Estimated by a model fitted to DFT

[ML-r2SCAN+rVV10] hexagonal Zr₅Al₃C (10-10)/cubic Laves phase MgCu₂ (110): ideal work of separation = 2.98 J/m²
[ML-r2SCAN+rVV10] tetragonal Mo₅Ge₃ (110)/cubic PtAl (110): ideal work of separation = 3.84 J/m²